K<sub>2</sub>Zr<sub>30</sub>Ag<sub>3</sub>Cl<sub>2</sub>O<sub>3</sub> [P6<sub>3</sub>mc] / ML-r2SCAN+U / stiffness matrix element C<sub>12</sub> 51 GPa
Ca<sub>3</sub>Ni<sub>4</sub>Mn<sub>2</sub> [C2/m] / ML-r²SCAN / stiffness matrix element C<sub>12</sub> 44 GPa
PO<sub>2</sub> [Pbca] / ML-r²SCAN / stiffness matrix element C<sub>12</sub> 17 GPa
Ra2Na4RuF9 [I4mm] / ML-r²SCAN / stiffness matrix element C<sub>12</sub> 33 GPa
HfN<sub>3</sub>C<sub>2</sub>Se<sub>2</sub> [P3m1] / ML-r²SCAN / stiffness matrix element C<sub>12</sub> 24 GPa
Rh4ZnB3 [Pmmm] / ML-r²SCAN / stiffness matrix element C<sub>12</sub> 175 GPa
LiFeVO<sub>4</sub> [Cmcm] / ML-r2SCAN+U / stiffness matrix element C<sub>12</sub> 70 GPa
Sr<sub>4</sub>Ca<sub>4</sub>Mg<sub>5</sub>Se [Cm] / ML-r2SCAN+rVV10 / stiffness matrix element C<sub>12</sub> 16 GPa